Estimates for ideal, clean interfaces

We ran estimated r2SCAN+rVV10 on K (111)/hexagonal C (0001) and found that its W_sep is 0.4 J/m².
We ran estimated r2SCAN+rVV10 on Cd (0001)/hexagonal CdS (10-10) (remark: this method failed a lab check: work of separation) and found that its W_sep is 0.6 J/m².
We ran estimated r2SCAN+rVV10 on PtSi (011)/FePt (100) and found that its W_sep is 3.4 J/m².
We ran estimated r2SCAN+rVV10 on tetragonal MoO2 (101)/Zr (10-11) and found that its W_sep is 4.3 J/m².
When Ag (111)/CoAl (110) is calculated with estimated r2SCAN+rVV10, the W_sep is 2.5 J/m².
When Ag(001) on Mg-ended MgB2(0001) (aluminium diboride structure) is calculated with estimated r2SCAN+rVV10 (remark: this method has passed no lab check, and failed one on pairs that react), the W_sep is 2.3 J/m².
When YMg (100)/Ca3WO6 (10-1) is calculated with estimated r2SCAN+rVV10 (remark: this method failed a lab check: work of separation), the W_sep is 1.9 J/m².
We ran estimated r2SCAN+rVV10 on TaP (001)/K2S3 (010) (remark: this method failed a lab check: work of separation) and found that its W_sep is 3.4 J/m².